Surrogate-model predictions

* β-Ga2O3 [C2/m], Y on Ga's site next to a vacancy of Ga: estimated HSE06 (remark: shallow levels aren't counted) (-/2-) double acceptor level above the valence band 2.05 eV
* monoclinic ZrO2 [P21/c], Ti on Zr's site next to Ti on Zr's site: ML-estimated HSE06 (remark: shallow levels aren't counted) (+/0) donor level above the valence band 0.45 eV
* 4H-SiC [P63mc], O on Si's site next to W on Si's site: ML-estimated HSE06 (remark: shallow levels aren't counted) (2+/+) double donor level above the valence band 1.25 eV
* beta-trisilicon tetranitride, Fe–Si defect pair (Fe_{i}–Si_{N}): ML-HSE06 (remark: shallow levels aren't counted) (3+/2+) triple donor level above the valence band 0.39 eV
* rutile GeO2 [P42/mnm], N on O's site next to interstitial Ni: ML-HSE06 (remark: shallow levels aren't counted) (+/0) donor level above the valence band 2.47 eV
* HfZrO4 [Pc], Cu on Zr's site next to Ti on Hf's site, an ordered alloy: estimated HSE06 (remark: shallow levels aren't counted) (+/0) donor level above the valence band 0.65 eV
* hexagonal boron nitride, Y–Na defect pair (Y_{B}–Na_{B}): ML-estimated HSE06 (remark: shallow levels aren't counted) (2+/+) double donor level above the valence band 0.24 eV
* HfO2 [Pca21], Sn on Hf's site next to Ta on Hf's site: estimated HSE06 (remark: shallow levels aren't counted) (4-/5-) transition level above the valence band 5.55 eV